{"compound": "FeInZrS₃", "space_group": "Cmcm, no. 63", "system": "neutral S vacancy (VS), S-rich", "method": "ML-r²SCAN+rVV10", "energy of formation [eV]": 3.09}
{"compound": "Ni(111) on Ta-ended Ta2N(10−11) (ε-Fe2N structure)", "method": "ML-r²SCAN+rVV10", "remark": "this method failed a lab check", "separation work [J/m^2]": 4.93}
{"compound": "HfTi₂Nb₂Sn₂B₈", "space_group": "P-6m2, no. 187", "method": "ML-r2SCAN", "bulk modulus B [GPa]": 185}
{"compound": "Li₄Am₂Ti₄Si₂O₁₇", "space_group": "Pmc2₁, no. 26", "method": "ML-r2SCAN", "formation energy per atom [eV/atom]": -3.10}
{"compound": "Pb₃Bi₂S₆", "space_group": "C2/m, no. 12", "method": "ML-r2SCAN", "electronic contribution to the dielectric constant": 12.6}
{"compound": "CsMnF4", "space_group": "P21/c", "method": "ML-r²SCAN+U and HSE06", "εs": 6.7}
{"compound": "Sr-ended SrHfO₃(010) covered by Co(0001)", "method": "ML-r²SCAN+rVV10 with HSE06 band edges", "n-type Schottky barrier height [eV]": 2.30}
{"compound": "Ba3Sr3Ga4Pt4Rh8", "space_group": "C2/m", "method": "ML-r2SCAN", "predicted energy band gap [eV]": 0.00}
{"compound": "Sr₆N₃F₂I", "space_group": "P-3m1, no. 164", "method": "ML-r2SCAN", "hole eff. mass [mₑ]": 13.9}
{"compound": "BaSm₂PtO₅", "space_group": "P4/mbm, no. 127", "system": "Y substituting for Ba (YBa)", "method": "ML-r²SCAN with HSE06 band edges", "remark": "further charges may be stable; 4f levels left out", "ε(+/0) − Ev [eV]": 2.82}
{"compound": "Na₅InSe₄", "space_group": "P2₁/m, no. 11", "method": "ML-r2SCAN", "remark": "without LO-TO splitting", "top zone-centre optical mode [cm⁻¹]": 243}
{"compound": "RaTe₂", "space_group": "C2/c, no. 15", "method": "ML-r²SCAN+rVV10", "average electron effective mass [mₑ]": 0.250}
{"compound": "CsYZnTe₃", "space_group": "Cmcm, no. 63", "system": "H in an interstitial position (Hᵢ), under the most favorable growth conditions for the defect", "method": "ML-r²SCAN+rVV10 with HSE06 band edges", "remark": "further charges may be stable", "formation energy with the Fermi level at midgap [eV]": 1.89}
{"compound": "CrMnRh₂", "space_group": "P4/mmm, no. 123", "system": "(101)-oriented surface", "method": "ML-RPBE", "*CO adsorption energy ΔE from RPBE [eV]": -1.73}
{"compound": "Ti5ZnPt4", "space_group": "P4/mmm", "system": "(102) surface", "method": "ML-r2SCAN", "surface formation energy [J/m^2]": 1.94}
{"compound": "antifluorite K₂S", "system": "Mg substituting for K (MgK)", "method": "ML-r²SCAN+rVV10 with HSE06 band edges", "remark": "further charges may be stable", "ε(+/0) − Ev [eV]": 3.24}
{"compound": "In₀.₅Al₀.₅As/Cd₀.₃₁₂₅Mg₀.₆₈₇₅S₀.₄₃₇₅Se₀.₅₆₂₅ heterojunction grown on Zn₀.₅Mg₀.₅Se(001)", "method": "ML-HSE06 + SOC", "remark": "this method failed a lab check", "barrier height for electrons going from In₀.₅Al₀.₅As to Cd₀.₃₁₂₅Mg₀.₆₈₇₅S₀.₄₃₇₅Se₀.₅₆₂₅ [eV]": -0.05}
{"compound": "Mg₂BeRu₃N₃", "space_group": "Fddd, no. 70", "method": "ML-r2SCAN", "Drude plasma energy ħΩ_p [eV]": 3.84}
{"compound": "Sr8ZnGa3Si8Ge4", "space_group": "P312", "method": "ML-r2SCAN", "shear elastic modulus [GPa]": 38.0}
{"compound": "Ca3Y4F18", "space_group": "I-43m", "method": "ML-r2SCAN", "predicted energy band gap [eV]": 7.71}
{"compound": "Y₃ScTe₆", "space_group": "R-3, no. 148", "method": "ML-r²SCAN+rVV10", "average electron effective mass [mₑ]": 1.25}
{"compound": "β-Al₀.₂₅In₀.₂₅Ga₁.₅O₃/β-Al₁.₅In₀.₂₅Ga₀.₂₅O₃ heterojunction grown on β-Al₀.₂₅Ga₁.₇₅O₃(−201)", "method": "an ML model of a dielectric-dependent hybrid + SOC", "remark": "this method failed a lab check", "barrier height for electrons going from β-Al₀.₂₅In₀.₂₅Ga₁.₅O₃ to β-Al₁.₅In₀.₂₅Ga₀.₂₅O₃ [eV]": 0.90}
{"compound": "Hf(BH4)2F2", "space_group": "Fmm2", "system": "(100) surface", "method": "ML-r²SCAN+rVV10", "surface formation energy [J/m^2]": 0.14}
{"compound": "Cd₃Ir deposited on a-SiO₂", "method": "ML-r2SCAN", "remark": "a learned potential made the glass; this method failed a lab check", "eWF [eV]": 3.73}